# Learned estimates of DFT results for known or invented materials (not simulated directly)

## La3Cu4In4ScO16 (P1)
ML-r2SCAN results
shear modulus: 62 GPa

## LiGdInCoH₁₀ (P2₁/m)
ML-r2SCAN results
shear modulus: 25 GPa

## Lu₂CoGa (Amm2)
ML-r2SCAN results
shear modulus: 31 GPa

## InGdRu2O6 (Pmn21)
ML-r2SCAN+U results
shear modulus: 72 GPa

## Ti4Si6Sn3P4O30 (P2/c)
ML-r2SCAN results
shear modulus: 38 GPa

## Ga₄Si₉P₁₀S₃ (Pm3̄)
ML-r2SCAN+rVV10 results
shear modulus: 50 GPa

## Hf₈GaAl₂ (C2/m)
ML-r2SCAN results
shear modulus: 53 GPa

## Hf₂DyGa (P4/mmm)
ML-r2SCAN results
shear modulus: 49 GPa

## Y3MnPd5 (I4/mcm)
ML-r2SCAN results
shear modulus: 31 GPa

## BaZr₈Si₂N₇ (R3̄m)
ML-r2SCAN results
shear modulus: 105 GPa

## IrScB (P63mc)
ML-r2SCAN results
shear modulus: 72 GPa

## CaSr₂GaAl (P4/nmm)
ML-r2SCAN results
shear modulus: 17 GPa

## Ir4ZnSe7 (R3)
ML-r2SCAN results
shear modulus: 73 GPa

## Rb₁₀Fe₂₅O₄₂ (Cm)
ML-r2SCAN+U results
shear modulus: 33 GPa

## Ti3PbC (Cmcm)
ML-r2SCAN results
shear modulus: 73 GPa

## AgY₅S₈ (C2/m)
ML-r2SCAN results
shear modulus: 24 GPa